Estimates for ideal, clean interfaces

{"formula": "hexagonal cadmium (0001)/cubic tantalum nitride (100) interface", "xc": "surrogate r²SCAN+rVV10", "work of separation W_sep [J/m^2]": 1.04}
{"formula": "magnesium fluoride (100) covered by copper (001)", "xc": "surrogate r²SCAN+rVV10", "remark": "this method failed a lab check: a work of adhesion's change between two substrates", "work of separation W_sep [J/m^2]": 0.36}
{"formula": "cubic titanium nitride (100)/cubic radium (110) interface", "xc": "surrogate r²SCAN+rVV10", "work of separation W_sep [J/m^2]": 0.8}
{"formula": "tetragonal Pd₄Se (110)/tetragonal Hf₅Te₄ (110) interface", "xc": "surrogate r²SCAN+rVV10", "work of separation W_sep [J/m^2]": 2.49}
{"formula": "R-3m Sb(0001) on C2/m Ni3Sn4(001)", "xc": "surrogate r²SCAN+rVV10", "work of separation W_sep [J/m^2]": 1.01}
{"formula": "Pm-3m LiTl(110) on I222 Ag2BaSnS4(001)", "xc": "surrogate r²SCAN+rVV10", "remark": "this method failed a lab check: work of separation", "work of separation W_sep [J/m^2]": 0.8}
{"formula": "tetragonal Ta₂Se (001)/cubic silicon (100) interface", "xc": "surrogate r²SCAN+rVV10", "remark": "this method failed a lab check: work of separation", "work of separation W_sep [J/m^2]": 0.61}
{"formula": "cubic Cu₃Au (111)/cubic HoMg (110) interface", "xc": "surrogate r²SCAN+rVV10", "work of separation W_sep [J/m^2]": 2.79}
{"formula": "lanthanum oxybromide (001) covered by molybdenum (110)", "xc": "surrogate r²SCAN+rVV10", "remark": "this method failed a lab check: a work of adhesion's change between two substrates", "work of separation W_sep [J/m^2]": 0.61}
{"formula": "tetragonal iron platinum (100)/orthorhombic dysprosium chloride (010) interface", "xc": "surrogate r²SCAN+rVV10", "remark": "this method failed a lab check: work of separation", "work of separation W_sep [J/m^2]": 0.88}
{"formula": "P63/mcm Zr5Si3(10-10) on Pm-3m CoGa(110)", "xc": "surrogate r²SCAN+rVV10", "work of separation W_sep [J/m^2]": 3.74}
{"formula": "F-43m CuBr(100) on I-4 Cu2ZnSnS4(100)", "xc": "surrogate r²SCAN+rVV10", "work of separation W_sep [J/m^2]": 1.36}
{"formula": "tetragonal copper aluminum ditelluride (001)/cubic lead sulfide (110) interface", "xc": "surrogate r²SCAN+rVV10", "work of separation W_sep [J/m^2]": 0.46}
{"formula": "cubic lanthanum (110)/hexagonal molybdenum disulfide (0001) interface", "xc": "surrogate r²SCAN+rVV10", "remark": "this method failed a lab check: work of separation", "work of separation W_sep [J/m^2]": 1.22}
{"formula": "Ccce AuSn4(010) on I4/mcm Ni2B(101)", "xc": "surrogate r²SCAN+rVV10", "work of separation W_sep [J/m^2]": 2.6}
{"formula": "cubic YbIn (111)/tetragonal Sr₂ZnN₂ (001) interface", "xc": "surrogate r²SCAN+rVV10", "remark": "this method failed a lab check: work of separation", "work of separation W_sep [J/m^2]": 0.98}
{"formula": "tetragonal Hf₃Si₂ (100)/tetragonal Ti₅Si₄ (101) interface", "xc": "surrogate r²SCAN+rVV10", "work of separation W_sep [J/m^2]": 3.79}
{"formula": "P4/mmm PdHg(101) on P63/mmc Ti2AlN(0001)", "xc": "surrogate r²SCAN+rVV10", "work of separation W_sep [J/m^2]": 3.87}
{"formula": "cubic nickel (111)/rhombohedral chromium tribromide (0001) interface", "xc": "surrogate r²SCAN+rVV10", "remark": "this method failed a lab check: work of separation", "work of separation W_sep [J/m^2]": 0.44}
{"formula": "PtCoO₂ (01−12) covered by titanium (0001)", "xc": "surrogate r²SCAN+rVV10", "remark": "this method has passed no lab check, and failed one on pairs that react", "work of separation W_sep [J/m^2]": 5.17}
{"formula": "Pnma PdGe(101) on P-6m2 MoC(11-20)", "xc": "surrogate r²SCAN+rVV10", "work of separation W_sep [J/m^2]": 2.96}
{"formula": "Im-3m Li(110) on I-42d CuAlS2(101)", "xc": "surrogate r²SCAN+rVV10", "remark": "this method failed a lab check: work of separation", "work of separation W_sep [J/m^2]": 1.44}
{"formula": "Pm-3m FeCo(110) on C2/m Pt3Si(10-1)", "xc": "surrogate r²SCAN+rVV10", "work of separation W_sep [J/m^2]": 3.67}
{"formula": "hexagonal zirconium (0001)/cubic potassium telluride (111) interface", "xc": "surrogate r²SCAN+rVV10", "remark": "this method failed a lab check: work of separation", "work of separation W_sep [J/m^2]": 0.73}